Estimates, from a fitted model

For each compound: ML-estimated band gap [eV]; ML-estimated thermal conductivity κ [W/mK]; ML-estimated characteristic Debye temperature [K]
Ca2TiPbO6: 2.62 2.21 480
InAs0.16Sb0.84 [#216]: 0.13 5.6 210
Cs3Sb0.9Si0.1: 1.15 0.413 100
RbSbSe2O7 [#36]: 4.22 1.64 270
Sm3MoCl3O6: 3.10 1.47 340
Cu0.515Li0.0992Ag0.3968In1.023Te1.966: 0.92 1.33 180
NaNbS2O7: 3.52 2.00 340
Hf6BF12: 1.69 2.16 280
Cs2AgBr2S: 2.51 0.323 120
Fe0.91Ni0.09BiO3: 2.25 2.88 310
Si0.98C0.02O2: 8.70 5.0 580
AgNdO2: 3.40 4.73 260
Dy0.95Tb0.05PS4: 2.95 1.73 270
La3AsBr2O5: 4.12 1.86 280
BiPS3: 1.64 0.97 200
La0.7Y0.3OBr: 5.27 2.35 260
CsHgSc0.04Se3Y0.96: 2.47 0.54 160
Zn2MgGe2O7: 4.86 4.32 400
Tb(InSe2)3: 1.00 0.69 200
RbZnH3: 5.05 2.01 240
Cu2MgSnTe3Se: 1.00 1.73 210
Ga1.65Cu0.3S2.7: 2.56 3.37 320
InS0.38Se0.62: 1.47 3.32 180
Pr3WO6Br2.85F0.15 [#176]: 3.31 1.24 300